Estimates from a network trained on simulations for known or invented materials (not simulated directly).

We ran ML-DFT (r2SCAN) on Ru₃Hf/amorphous SiO₂ (remark: a learned potential made the glass; this method failed a lab check) and found that its effective work function of the metal on the dielectric is 4.2 eV.

We ran ML-DFT (r2SCAN) on crystalline Ta₃Co/amorphous HfSiO₄ (remark: a learned potential made the glass; this method failed a lab check) and found that its effective work function of the metal on the dielectric is 4.2 eV.

When AuMo/amorphous SiO₂ is calculated with ML-DFT (r2SCAN) (remark: a learned potential made the glass; this method failed a lab check), the effective work function of the metal on the dielectric is 4.4 eV.

We ran ML-DFT (r2SCAN) on Ru₃Bi/amorphous HfO₂ (remark: a learned potential made the glass; this method failed a lab check) and found that its effective work function of the metal on the dielectric is 4.3 eV.